Zr5Se6 in P-3m1, trigonal, migration of the selenium vacancy, path: the easiest
functional: ML-r²SCAN+rVV10 on a learned potential's paths
migration barrier: 1.89 eV

orthorhombic LaCrO3, migration of the lanthanum vacancy, ion charge: 3, path: the easiest
functional: ML-r²SCAN+U on a learned potential's paths
migration barrier: 3.77 eV

Sr2NiAl3 in Pmmm, orthorhombic, migration of the aluminum vacancy, path: the easiest
functional: ML-r²SCAN on a learned potential's paths
migration barrier: 0.94 eV

FeTiN2 in P4/nmm, tetragonal, migration of the nitrogen vacancy, path: the easiest
functional: ML-r²SCAN on a learned potential's paths
migration barrier: 1.71 eV

YTlO3 in P63cm, hexagonal, migration of the yttrium vacancy, ion charge: 3, path: the easiest
functional: ML-HSE06 on a learned potential's paths
migration barrier: 2.54 eV

In8As7N in F-43m, In migration by the vacancy mechanism, charge: 3, path: the easiest
functional: ML-r²SCAN+rVV10 on a learned potential's paths
migration barrier: 1.40 eV

GeSi2S6 in C2/c, monoclinic, migration of the sulfur vacancy, ion charge: -2, path: the easiest
functional: ML-HSE06 on a learned potential's paths
migration barrier: 0.94 eV

C10H12IN3O in P-1, I migration by the vacancy mechanism, charge: 2, path: the easiest
functional: ML-r²SCAN on a learned potential's paths
migration barrier: 1.17 eV

Ba6La2Co4O15 in Cc, monoclinic, interstitial oxygen (O_i) diffusion, ion charge: 2, path: the easiest
functional: ML-HSE06 on a learned potential's paths
migration barrier: 1.11 eV

CdTe in F-43m, cubic, migration of the cadmium vacancy, path: the easiest
functional: ML-r²SCAN+rVV10 on a learned potential's paths
migration barrier: 0.90 eV

Fe2ZnO4 in P4/ncc, tetragonal, interstitial oxygen (O_i) diffusion, ion charge: -2, path: the easiest
functional: ML-r²SCAN on a learned potential's paths
migration barrier: 0.67 eV

La3UO6Cl3 in P63/m, hexagonal, migration of the chlorine vacancy, ion charge: 3, path: the easiest
functional: ML-r²SCAN on a learned potential's paths
migration barrier: 0.76 eV

BaSrCu2S3 in Pmmm, S migration by the interstitial mechanism, path: the easiest
functional: ML-r²SCAN on a learned potential's paths
migration barrier: 0.60 eV

InGaF6 in P-31c, F migration by the interstitial mechanism, charge: -1, path: the easiest
functional: ML-HSE06 on a learned potential's paths
migration barrier: 0.45 eV

ZnSi2O5 in Cmcm, Zn migration by the vacancy mechanism, charge: 2, path: the easiest
functional: ML-HSE06 on a learned potential's paths
migration barrier: 0.84 eV

C2H18CoN2O12S2 in P-1, N migration by the vacancy mechanism, charge: 2, path: the easiest
functional: ML-r²SCAN+U on a learned potential's paths
migration barrier: 1.70 eV

TiMo2AlC2 in P63/mmc, hexagonal, migration of the aluminum vacancy, path: the easiest
functional: ML-r²SCAN on a learned potential's paths
migration barrier: 0.61 eV

Zr3As5Pd in P4mm, As migration by the vacancy mechanism, path: the easiest
functional: ML-r²SCAN on a learned potential's paths
migration barrier: 0.57 eV

Co5Ge7 in I4mm, tetragonal, interstitial germanium (Ge_i) diffusion, path: the easiest
functional: ML-r²SCAN on a learned potential's paths
migration barrier: 0.40 eV

WS2 in R3m, rhombohedral, interstitial sulfur (S_i) diffusion, path: the easiest
functional: ML-r²SCAN+rVV10 on a learned potential's paths
migration barrier: 0.08 eV

Ba3NiNb2O9 in P63/mmc, hexagonal, migration of the barium vacancy, ion charge: 2, path: the easiest
functional: ML-HSE06 on a learned potential's paths
migration barrier: 3.14 eV

Ba2SeO4 in Fm-3m, cubic, migration of the oxygen vacancy, ion charge: -2, path: the easiest
functional: ML-HSE06 on a learned potential's paths
migration barrier: 0.44 eV

MoO3 in P21/c, monoclinic, migration of the oxygen vacancy, ion charge: -2, path: the easiest
functional: ML-r²SCAN on a learned potential's paths
migration barrier: 0.81 eV

La3ZrPd12 in P4/mmm, tetragonal, interstitial zirconium (Zr_i) diffusion, path: the easiest
functional: ML-r²SCAN on a learned potential's paths
migration barrier: 1.57 eV